Estimates, from a fitted model

Columns: ML-estimated enthalpy of formation [eV/atom]; ML-estimated thermal conductivity [W/(m K)]; ML-estimated Debye temperature Θ_D [K]
La3RhS3F6 | -3.22, 1.81, 317
Ag2F6Ge | -2.02, 1.11, 203
Cs2LiGdCl6 | -2.48, 0.80, 193
NbV2 intermetallic | -0.09, 14.2, 319
AgCuF3 | -1.57, 1.39, 257
BFe5 [F-43m] | -0.11, 17.9, 481
europium beryllium hydride EuBeH4 | -0.45, 5.5, 404
LiBrO4 | -0.41, 2.65, 303
Gd4Cd3O9 | -2.83, 2.72, 323
cesium zinc fluoride Cs2ZnF4 | -2.91, 1.05, 204
neodymium samarium cobalt oxide Nd0.08Sm0.92CoO2.982 | -2.62, 3.63, 483
InRh7 intermetallic | -0.08, 71, 412
HfPtCu2 | -0.56, 24.0, 264
calcium titanium oxide Ca2Ti3O8 | -3.38, 3.14, 579
Sb3Se5 [P63/mcm] | -0.24, 0.99, 174
OI2 | -0.15, 1.43, 135
HfC0.5802N0.3868 | -1.51, 53, 538
silver gold oxide Ag3AuO2 | -0.16, 2.02, 116
lithium cadmium fluoride Li2CdF4 | -2.84, 2.39, 365
tin molybdenum oxide Sn3MoO6 | -1.70, 2.86, 230
Ag3SbSe3 | -0.18, 0.258, 116
tin copper oxide Sn0.06Cu0.94O | -0.83, 4.02, 374
sodium zirconium oxide (Na2ZrO3) | -2.88, 4.18, 528
zirconium sulfide ZrS5 [P6/mmm] | -0.94, 4.07, 226
ErBe13 intermetallic | -0.18, 52, 885
hafnium zirconium nitride Hf0.6Zr0.4N0.94 | -1.97, 60, 470
CoGdO2.226S0.742 | -2.41, 3.18, 344
BaBr2O4 | -1.01, 1.22, 198
Na4Sn23 intermetallic | -0.12, 16.7, 173
beryllium selenate (BeSeO4) | -1.54, 10.7, 399
SLi | -1.14, 2.45, 401
potassium silver selenide KAgSe5 | -0.34, 0.57, 153